Machine-learning estimates, not calculations

1. Pt3Si (11-1) covered by ZrAl3 (001): surrogate r2SCAN+rVV10 work of separation W_sep 4.2 J m⁻²
2. Ag3Sn (001) covered by NbP (101): surrogate r2SCAN+rVV10 work of separation W_sep 2.1 J m⁻²
3. ZnSnF6 (01-12) covered by CoGe2 (201): surrogate r2SCAN+rVV10 (remark: this method failed a lab check: work of separation) work of separation W_sep 0.4 J m⁻²
4. K2S (110) covered by TaON (100): surrogate r2SCAN+rVV10 work of separation W_sep 0.6 J m⁻²
5. I4/mcm Mo5Si3(100) on Fm-3m NdSe(100): surrogate r2SCAN+rVV10 work of separation W_sep 2.3 J m⁻²
6. PdSb2 (100) covered by Cu (111): surrogate r2SCAN+rVV10 work of separation W_sep 1.9 J m⁻²
7. TiO2 (101) (I41/amd) covered by Ge2ON2 (100): surrogate r2SCAN+rVV10 work of separation W_sep 2 J m⁻²
8. film of Ti (0001) on MgWO4 (010): surrogate r2SCAN+rVV10 (remark: this method failed a lab check: a work of adhesion's change between two substrates) work of separation W_sep 3.3 J m⁻²
9. cubic PbTiO3 (100) covered by SrO2 (001): surrogate r2SCAN+rVV10 work of separation W_sep 0.7 J m⁻²
10. BaTe2 (112) covered by ZnO (10-10): surrogate r2SCAN+rVV10 work of separation W_sep 0.9 J m⁻²
11. Ce(111) on Mo5Si3(101) (W5Si3 structure): surrogate r2SCAN+rVV10 (remark: this method has passed no lab check, and failed one on pairs that react) work of separation W_sep 3.4 J m⁻²
12. ZnAs (010) covered by MnS (100): surrogate r2SCAN+rVV10 work of separation W_sep 0.7 J m⁻²
13. Pd (111) covered by MoP (10-10): surrogate r2SCAN+rVV10 work of separation W_sep 4 J m⁻²
14. V (100) covered by Cu6Sn5 (001): surrogate r2SCAN+rVV10 work of separation W_sep 3.4 J m⁻²
15. Y2BiO2 (103) covered by TbMg (110): surrogate r2SCAN+rVV10 work of separation W_sep 1.6 J m⁻²
16. KH (100) covered by Pd (111): surrogate r2SCAN+rVV10 (remark: this method failed a lab check: work of separation) work of separation W_sep 1.6 J m⁻²